According to ML-r²SCAN+rVV10, NLi4(LiF)4F (space group I41/a) has a hole effective mass m$_h$* of 7.4 m_e.
According to ML-r²SCAN+rVV10, RbNb3VCl11 (space group C2/m) has a hole effective mass m$_h$* of 6.5 m_e.
According to ML-r²SCAN+U, CeMoO$_4$ (space group C2/c) has a hole effective mass m$_h$* of 6.9 m_e.
At the ML-r²SCAN+rVV10 level, Ge$_2$TeSe (space group R3m) shows a hole effective mass m$_h$* of 0.33 m_e.
At the ML-r²SCAN level, In$_7$GaP$_8$ (space group F$\bar{4}$3m) shows a hole effective mass m$_h$* of 0.53 m_e.
According to ML-r²SCAN, NaRb2YAs2 (space group P-3m1) has a hole effective mass m$_h$* of 0.65 m_e.
According to ML-r²SCAN, Mg2BiSbO6 (space group R3) has a hole effective mass m$_h$* of 2.17 m_e.
At the ML-r²SCAN level, Na$_2$InSn$_4$F$_{21}$ (space group C2/c) shows a hole effective mass m$_h$* of 23.0 m_e.
At the ML-r²SCAN level, Ag2ZnSiTe2Se2 (space group C2) shows a hole effective mass m$_h$* of 0.68 m_e.
According to ML-r²SCAN, KAg2VS4 (space group I-42m) has a hole effective mass m$_h$* of 0.66 m_e.
At the ML-r²SCAN+rVV10, without spin-orbit coupling, averaged at 300 K, over all directions level, Sc$_2$WO$_6$ (space group P4$_2$/mnm) shows an average hole effective mass of 2.06 m_e.
According to ML-r²SCAN+rVV10, Cs$_8$BeZnSb$_4$ (space group P2$_1$2$_1$2$_1$) has a hole effective mass m$_h$* of 2.76 m_e.
According to ML-r²SCAN, TaSb(PO$_4$)$_3$ (space group P1) has a hole effective mass m$_h$* of 9.3 m_e.
At the ML-r²SCAN+U level, AgZn$_2$GaF$_8$ (space group Cmmm) shows a hole effective mass m$_h$* of 4.6 m_e.
According to ML-r²SCAN, Na$_4$Ga$_3$Ti$_3$O$_{12}$Br (space group P$\bar{4}$3n) has a hole effective mass m$_h$* of 36 m_e.
At the ML-r²SCAN+rVV10 level, Mn$_7$BeSn$_{14}$Br$_{44}$ (space group P2) shows a hole effective mass m$_h$* of 3.5 m_e.
According to ML-r²SCAN, CaInF$_5$ (space group C2/c) has a hole effective mass m$_h$* of 6.2 m_e.
According to ML-r²SCAN+rVV10, without spin-orbit coupling, averaged at 300 K, over all directions, SbO(PO$_4$) (space group C2/m) has an average hole effective mass of 3.9 m_e.
At the ML-r²SCAN+rVV10 level, C14H13N3OSe (space group P-1) shows a hole effective mass m$_h$* of 8.0 m_e.
At the ML-r²SCAN+U level, NiAlAtTe$_6$ (space group P2$_1$) shows a hole effective mass m$_h$* of 0.76 m_e.
At the ML-r²SCAN+rVV10 level, C$_{11}$H$_8$N$_2$S (space group P2$_1$) shows a hole effective mass m$_h$* of 6.5 m_e.
At the ML-r²SCAN+U level, K$_5$V$_3$F$_{14}$ (space group P4/mnc) shows a hole effective mass m$_h$* of 39 m_e.
According to ML-r²SCAN+rVV10, C$_6$H$_8$N$_2$O$_4$Cu (space group P2$_1$/m) has a hole effective mass m$_h$* of 13.8 m_e.
According to ML-r²SCAN+rVV10, C13H13N5Se (space group P-1) has a hole effective mass m$_h$* of 7.6 m_e.
According to ML-r²SCAN, Sr$_3$In$_2$Sb$_2$N$_2$ (space group P$\bar{1}$) has a hole effective mass m$_h$* of 0.314 m_e.
According to ML-r²SCAN+rVV10, Bi$_7$FeSb$_{24}$S$_{48}$ (space group P1) has a hole effective mass m$_h$* of 4.3 m_e.
According to ML-HSE06 with spin-orbit coupling where it matters, averaged at 300 K, over all directions, AgCdInSe3 (space group P21/c) has an avg. m$_h$* at the HSE06 level of 0.83 m_e.
At the ML-r²SCAN level, Ba2Zn3Se5 (space group Pca21) shows a hole effective mass m$_h$* of 1.09 m_e.
At the ML-r²SCAN+rVV10 level, C$_{19}$H$_{11}$N$_3$ (space group P$\bar{1}$) shows a hole effective mass m$_h$* of 4.9 m_e.
At the ML-r²SCAN+rVV10 level, C$_{13}$H$_{11}$FO$_3$ (space group P2$_1$) shows a hole effective mass m$_h$* of 9.8 m_e.
At the ML-r²SCAN+U level, AgBiCo$_2$F$_8$ (space group Cmmm) shows a hole effective mass m$_h$* of 5.6 m_e.
At the ML-r²SCAN+rVV10 level, SrCa8As6 (space group R-3) shows a hole effective mass m$_h$* of 0.63 m_e.